Estimates for ideal, clean interfaces

Calculations on a film of tetragonal V5Si3(110) on orthorhombic Sc2Te3(001) with ML-predicted r2SCAN+rVV10 (remark: this method failed a lab check: work of separation) yield a separation work of 1.76 J m-2. With ML-predicted r2SCAN+rVV10, we obtain for a film of L12 HfIr3(111) on cubic RbCl(100) (remark: this method failed a lab check: work of separation) a separation work of 0.59 J m-2.